## Fm-3m Xe(100) on F-43m CdTe(110)
ML-r2SCAN+rVV10 with HSE06 band edges results
valence band step from CdTe to Xe: -2.7 eV

## Se (P3121), F on Se's site, in the growth that favours it most
ML-r2SCAN+rVV10 with HSE06 band edges results
remark: further charges may be stable
E_form (EF at midgap): 1.1 eV

## O3PdSe (P21/m, No. 11)
ML-r2SCAN and r2SCAN+rVV10 results
εs: 7

## Mg6PtRhSr2 (Immm, No. 71)
ML-r²SCAN results
bare plasma frequency ωpl: 4.0 eV

## CaYRhHfO6 (Pc)
ML-HSE06 results
predicted bandgap: 3.6 eV

## Co4NZn2(110) (Cmmm, No. 65)
ML-PBEsol results
surface energy per unit area: 1.9 J m-2

## junction between AlP1−xSbx (x = 0.25) and InxGa1−xP (x = 0.5), strained to GaAs (001)
ML-HSE06 + spin-orbit coupling results
remark: this method failed a lab check
valence band step from In0.5Ga0.5P to AlP0.75Sb0.25: 0.2 eV

## Sn (100) deposited on rutile-structured GeO2 (110)
ML-r2SCAN+rVV10 results
remark: this method failed a lab check
work of separation W_sep: 1.0 J m-2

## Y2Au on Si(001), with segregated P
ML-r2SCAN with HSE06 band edges results
remark: this method failed a lab check
ΦBn: 0.1 eV

## CFe2SnTh (Cmcm, No. 63)
ML-r²SCAN results
electrical resistivity at 300 K: 68 μΩ-cm

## AlLuO3 (R-3c, No. 167), O vacancy
ML-r2SCAN with HSE06 band edges results
remark: further charges may be stable
(-/0) charge transition level above the VBM: 6.5 eV

## amorphous Si86Ti8Al6 oxide
ML-r2SCAN+rVV10 results
remark: a learned potential made the glass
formation energy per atom: -3.0 eV per atom

## Ra9Ta6Zn6Sn7O42 (Cc), W on Ta's site, in the growth that favours it most
ML-r2SCAN with HSE06 band edges results
remark: further charges may be stable
E_form (EF at midgap): 0.5 eV

## BaS3Zr (Pnma, No. 62), Ba-site Cr
ML-HSE06 results
remark: further charges may be stable
(0/+) charge transition level above the VBM: 0.9 eV

## Mg16OS15 (I-43m), neutral O vacancy, O-rich
ML-HSE06 results
E_form: 5.7 eV

## AuK3Si4(110) (Pmmn, No. 59)
ML-r²SCAN results
surface energy per unit area: 0.3 J m-2